hexagonal GaCu10Si3 (P6_3cm) by ML-DFT-r2SCAN => modulus of rigidity 55 GPa
monoclinic C10H8Br2MnI2O2 (P2_1/c) by ML-r2SCAN+rVV10 => modulus of rigidity 5.7 GPa